Machine-learning estimates, not calculations

At the estimated hybrid DFT (HSE06) level, diffusion of interstitial Sn in SiC [P6_3mc] (4H, q=+4) shows a migration barrier of 3.72 eV.